Surrogate-model predictions

TaN (10-10) [P-6m2] grown on tetragonal YSi2 (001); surrogate r2SCAN+rVV10; work of separation W_sep: 1.35 J/m²